Machine-learning estimates, not calculations

α-Al2O3, complex of Cl occupying one O site and the Ta_Al substitutional defect at nearest-neighbour separation; estimated HSE06 (remark: shallow levels aren't counted); transition level below conduction band (0/-1) 1.28 eV
m-ZrO2, complex of Cl substituting for O and a W_Zr substitution; ML-predicted HSE06; defect-pair binding energy for Cl_O(-1) + W_Zr(-1) → Cl_O–W_Zr(-2) 1.02 eV
SiC, Ni_Si bound to a nearest-neighbour Si vacancy in the +1 charge state, 4H; estimated HSE06; long-range migration barrier 4.92 eV
wurtzite AlN (P63mc), nearest-neighbor pair of Ge in place of one Al atom and Fe in place of one Al atom; surrogate HSE06; complex binding energy for total charge +1 -0.01 eV
polar orthorhombic HfO2 (Pca21), Ta substituting for Hf adjacent to interstitial Cu; surrogate HSE06 (remark: shallow levels aren't counted); ε(+4/+3) above the valence band maximum 0.53 eV
bixbyite In2O3 (Ia-3), nearest-neighbour configuration of Lu at a site normally held by In and a single C atom replacing O; estimated HSE06; binding energy of the +2 complex -0.19 eV
germanium, -1 state of Ge-site Y with an adjacent Ge vacancy; ML-estimated r2SCAN; rate-limiting migration barrier 1.97 eV
rutile TiO2, Ge in place of one Ti atom paired with a Ge atom occupying a Ti site; ML-predicted HSE06; Fermi-level-dependent binding energy at mid-gap -0.05 eV
zircon-type ZrSiO4, Hf_Zr-W_Zr pair; surrogate HSE06 (remark: shallow levels aren't counted); transition level above valence band (+1/0) 3.87 eV
rutile SnO2 (P42/mnm), nearest-neighbor pair of Se on the O site and a N atom occupying an O site; ML-HSE06 (remark: shallow levels aren't counted); thermodynamic +1/0 level above the valence band 1.75 eV
wurtzite BeO, nearest-neighbour configuration of interstitial N and Nb at a site normally held by Be; surrogate HSE06 (remark: shallow levels aren't counted); ε(-3/-4) − E_V 8.9 eV
diamond (C), Pd_C-Co_i complex; ML-estimated HSE06; binding energy evaluated at the valence band's top 0.13 eV
bulk hexagonal BN, nearest-neighbor pair of a Ni atom at an interstitial site and a Mn_i interstitial; ML-estimated HSE06 (remark: shallow levels aren't counted); transition level above valence band (+1/0) 3.37 eV
β-Ga2O3, Cl on O's site next to interstitial N; estimated HSE06 (remark: shallow levels aren't counted); (+3/+2) level measured from the valence band maximum 0.74 eV
zinc-blende GaAs (F-43m), nearest-neighbor pair of Sb in place of one Ga atom and a Ge_Ga substitution; ML-predicted HSE06 (remark: shallow levels aren't counted); +2/+1 ionization level above the VBM 1.26 eV
Ta (Im-3m), calcium hopping via vacancies, bcc, on Ta's site, paired with a vacancy of Ta; ML-r2SCAN; migration enthalpy 1.12 eV
quartz-type GeO2, Ge at an interstitial site and the Na_i defect side by side; estimated HSE06; binding energy (positive if they attract) (between neutral defects) 1.46 eV
hafnon (HfSiO4), first-neighbour pair formed by a single Mg atom replacing Hf and the Mo_Si substitutional defect; estimated HSE06; defect-pair binding energy for Mg_Hf(-2) + Mo_Si(+1) → Mg_Hf–Mo_Si(-1) 1.08 eV
bixbyite Y2O3, Na at an interstitial site paired with Ta substituting for Y at nearest-neighbour distance; estimated HSE06; energy released by the reaction Ta_Y(0) + Na_i(0) → Ta_Y–Na_i(0) 0.64 eV
c-Si, interstitial Li next to interstitial Li; ML-predicted HSE06; binding energy for Li_i(+1) + Li_i(+1) + 2 e⁻ → Li_i–Li_i(0) -0.03 eV
ZnO (P63mc), H atom at an interstitial site in the -1 charge state, wurtzite; estimated r2SCAN; migration barrier 1.05 eV
wurtzite GaN, complex of Sc substituting for Ga and a N interstitial; ML-HSE06; binding energy (positive if they attract) (Sc_Ga(0) + N_i(+2) → Sc_Ga–N_i(+2)) 0.28 eV
ZnS (F-43m), vacancy-mediated Nb diffusion, zinc-blende, on Zn's site, paired with a vacancy of Zn, charge -1; ML-r2SCAN; activation energy for migration 1.71 eV
HfZrO4 (Pc), single B atom replacing Zr and B on the Zr sublattice on neighbouring sites, an ordered alloy; estimated HSE06; energy released by the reaction B_Zr(0) + B_Zr(+1) → B_Zr–B_Zr(+1) 1.68 eV